According to ML-r2SCAN, AlInCu2Se4 [I-4, tetragonal] has an average lattice thermal conductivity κL at 300 K without isotope scattering (Boltzmann transport equation, r2SCAN) of 5.3 W m-1 K-1.
According to ML-r²SCAN+rVV10, scandium oxybromide [C2/m, monoclinic] (temperature: 300) has an average lattice thermal conductivity κL at 300 K without isotope scattering (Boltzmann transport equation, r2SCAN) of 5.4 W m-1 K-1.
At the ML-r²SCAN+rVV10 level, FrLiPbS2 [C2/m] (temperature: 300) shows an average lattice thermal conductivity κL at 300 K without isotope scattering (Boltzmann transport equation, r2SCAN) of 0.83 W m-1 K-1.
According to ML-r2SCAN, GaInLi2K2F10 [C2/c, monoclinic] (temperature: 300 K) has a lattice thermal conductivity without isotope scattering of 1.11 W m-1 K-1.
At the ML-r2SCAN level, Cd2PaVO6 [R3] (temperature: 300) shows an average lattice thermal conductivity κL at 300 K without isotope scattering (Boltzmann transport equation, r2SCAN) of 3.13 W m-1 K-1.
At the ML-r²SCAN+rVV10 level, HfPbTl2S4 [C2/c, monoclinic] (temperature: 300 K) shows a lattice thermal conductivity without isotope scattering of 0.97 W m-1 K-1.
At the ML-r2SCAN level, Na4BeAlGe4O12Cl [I-4] (at 300 K) shows a lattice thermal conductivity without isotope scattering of 3.5 W m-1 K-1.
At the ML-r2SCAN level, Rb2MgSiTe4 [I-42m] (temperature: 300) shows an average lattice thermal conductivity κL at 300 K without isotope scattering (Boltzmann transport equation, r2SCAN) of 1.14 W m-1 K-1.